Surrogate-model predictions

At the ML-predicted HSE06 level, Cd on In's site next to Si on In's site in bixbyite In2O3 (Ia-3) shows a binding energy (positive if they attract) (between neutral defects) of 2.49 eV.